{"formula": "Y42HoNi14S9", "sg": "Pmmm", "xc": "ML-DFT (r2SCAN)", "remark": "4f levels left out", "estimated band gap [eV]": 0.00}
{"formula": "La7FeCu3Sb8Au", "sg": "#119", "xc": "ML-DFT (r2SCAN)", "estimated band gap [eV]": 0.00}